Machine-learning estimates for real and hypothetical materials (not first-principles results):

β-Al1.5In0.5O3/β-AlGaO3 on β-Al1.25Ga0.75O3(001)
functional: an ML model of a dielectric-dependent hybrid+SOC
remark: this method failed a lab check
VBO (β-Al1.5In0.5O3 − β-AlGaO3): 0.0 eV

Ca0.5Pb0.5HfO3–YScO3 heterointerface grown on Ba0.5Ca0.5ZrO3(001)
functional: an ML model of a dielectric-dependent hybrid+SOC
remark: this method failed a lab check
VBO (Ca0.5Pb0.5HfO3 − YScO3): 0.8 eV